These calculated values have been blurred a little, so none is exact.

Our approximate HSE06 estimate of the barrier to migration along the (0 0 1) plane for migration of the phosphorus interstitial in 4H-SiC (1- charge state) is about 1.19 eV.
Within the approximate r2SCAN approximation, the segregation energy at the most favorable site for Zn in the Ni matrix (T = 700 K) takes the value -0.4 eV.
The approximate r2SCAN functional places the dopant–vacancy binding energy (positive for a bound pair) for Mn migration by the vacancy mechanism in Rh (Fm-3m, fcc, on Rh's site, paired with a vacancy of Rh) at 0.02 eV.
The approximate r2SCAN grain boundary segregation free energy for Al in the Ni matrix (T = 650 K) is -0.12 eV.
With the approximate HSE06 functional, the metastable Ec − ε(0/−) for the N_B-B_N associate in hexagonal BN works out to about 0.58 eV.
Entry for the C_Si-B_Si associate in alpha-quartz SiO₂ (P3₂21): approximate HSE06 pair binding energy for neutral pair from neutral constituents (isolated defects minus complex) = 1.0 eV.
For reference, the approximate HSE06+SOC impurity segregation energy from the bulk for C substituting for Si on the film side of the interface between Si and amorphous Ti₀.₅₀Si₀.₅₀ (sample 18, site 12, coordinated by 8 Ti and 1 Si) is about 0.66 eV.
Q: What is the approximate r2SCAN+rVV10 with HSE06 band edges conduction band offset of BAs with respect to As₂Se₃ for As₂Se₃(010) covered by BAs(110)? A: about 0.10 eV.
Question: For Si-site S at the junction of amorphous Ti₀.₅₀(Si,Ge)0.50 with Si₀.₅Ge₀.₅ (sample no. 11, layer 1, site no. 1, local environment: 2 Ge, 2 Si), what is the impurity segregation energy from the bulk in approximate r2SCAN (VASP, relaxed, force limit: 0.01)? Answer: about -1.60 eV.
Within approximate r2SCAN, the dopant–vacancy binding energy (positive for a bound pair) for vacancy-assisted diffusion of substitutional tin on tungsten sites in W comes to 0.86 eV.
For migration of the zirconium interstitial in corundum Al₂O₃ (2+ charge state), we find the approximate r2SCAN migration barrier along [0 0 1] to be 2.9 eV.
For interstitial Br at the Ge/Si(110) interface (0.8×10¹⁴ per cm²) (remark: another sort of site lies lower), the dopant segregation energy (interface minus Si bulk) at the approximate r2SCAN level of theory is about -0.25 eV.
For reference, the approximate r2SCAN+rVV10 with HSE06 band edges valence band offset of antimonene with respect to GaSe for the GaSe/antimonene vdW heterojunction (remark: this method failed a lab check: barrier for holes) is about 1.0 eV.
For the Se-on-As substitutional defect at the interface of In₀.₂₅Ga₀.₇₅As on (001)-oriented GaAs (0.78×10¹⁴ per cm²), we find the approximate r2SCAN segregation energy from bulk In₀.₂₅Ga₀.₇₅As to be 0.1 eV.
We report the approximate HSE06 pair binding energy for neutral pair from neutral constituents (isolated defects minus complex) for the Sb_Ge-Ga_Ge associate in rutile GeO₂ (P4₂/mnm) as 3.93 eV.
For the segregation energy at the most favorable site for Be in the Mo matrix (T = 900 K), the approximate r2SCAN value is about -1.63 eV.
